These calculated values have been blurred a little, so none is exact

approximate r²SCAN run on aluminum nitride, beryllium hopping between interstitial positions, charge state +2 (remark: The lowest form's or the saddle's largest moves, in the smaller cell and then in HSE06, add up to over 0.8 Å, so HSE06's value is less sure) finished: migration barrier (within the (0 0 1) plane) = 0.95 eV
approximate HSE06 run on HfO2 (space group Pca21), Ti on Hf's site next to interstitial H finished: binding energy (positive if they attract) (Ti_Hf(-1) + H_i(-1) → Ti_Hf–H_i(-2)) = -0.21 eV
approximate HSE06 run on 4H-silicon carbide, germanium on the silicon site next to boron on the silicon site finished: transition level above valence band (0/-1) = -0.13 eV
approximate HSE06 run on α-aluminum oxide (space group R-3c, #167), zinc on the aluminum site next to titanium on the aluminum site finished: binding energy (positive if they attract) (between neutral defects) = 3.93 eV
approximate r²SCAN run on MgO (space group Fm-3m), Pt migration by the interstitial mechanism, rock-salt, charge 0 finished: migration barrier (in all three dimensions) = 1.17 eV
approximate HSE06 run on hafnon (hafnium silicate), hydrogen interstitial next to a silicon-on-hafnium antisite finished: binding energy (positive if they attract) (Si_Hf(+1) + H_i(+1) → Si_Hf–H_i(+2)) = 0.81 eV
approximate HSE06 run on silicon, antimony substitutional next to a nitrogen substitutional finished: binding energy (positive if they attract) (Fermi level at the valence band's top) = 0.09 eV
approximate r²SCAN run on HfZrO4 (space group Pc), As migration by the interstitial mechanism, ordered ferroelectric, charge +5 finished: migration barrier (along [1 0 0]) = 2.65 eV
approximate HSE06 run on monoclinic zirconium dioxide (space group P21/c, #14), vacant oxygen site next to niobium on the zirconium site finished: binding energy (positive if they attract) (Fermi level at the host's own trapped hole's level) = -0.44 eV
approximate HSE06 run on alpha-tin monoxide, nitrogen on the oxygen site next to gallium on the tin site finished: binding energy (positive if they attract) (Fermi level at mid-gap) = 0.66 eV
approximate HSE06 run on hexagonal lanthana, strontium on the lanthanum site next to strontium on the lanthanum site (remark: the host may rearrange around Sr_La–Sr_La(0)) finished: binding energy (positive if they attract) (Sr_La(0) + Sr_La(0) → Sr_La–Sr_La(0)) = 1.33 eV
approximate r²SCAN run on hcp cobalt, cobalt-vacancy-assisted migration of cobalt-site tin finished: migration barrier (in all three dimensions) = 1.42 eV